Learned estimates of DFT results for known or invented materials (not calculations).

[ML-r2SCAN+rVV10 shifted to the HSE06 gap] monoclinic C10H6K2N10O6 (space group C2/c): onset of direct absorption at 10 per μm = 2.94 eV
[ML-r2SCAN+rVV10 shifted to the HSE06 gap] tetragonal Ga2TeSe2 (space group I41md): onset of direct absorption at 10 per μm = 3.16 eV